{"compound": "tetragonal CuZn2ScSe4", "space_group": "I-42m", "method": "ML-r2SCAN meta-GGA", "isotope-pure κph at room temperature, averaged over directions (BTE, r2SCAN) [W/(m·K)]": 4.0}
{"compound": "BaLa2ZnSe5", "space_group": "I4/mcm", "system": "at 300 K", "method": "ML-r2SCAN meta-GGA", "lattice thermal conductivity κ_pure of isotopically pure material [W/(m·K)]": 0.91}
{"compound": "orthorhombic Ba3As2O8", "space_group": "Pmc21", "system": "at 300 K", "method": "ML-r2SCAN meta-GGA", "lattice thermal conductivity κ_pure of isotopically pure material [W/(m·K)]": 0.93}
{"compound": "rhombohedral Al2OSe2", "space_group": "R-3m", "system": "temperature: 300", "method": "ML-r2SCAN meta-GGA", "isotope-pure κph at room temperature, averaged over directions (BTE, r2SCAN) [W/(m·K)]": 14.5}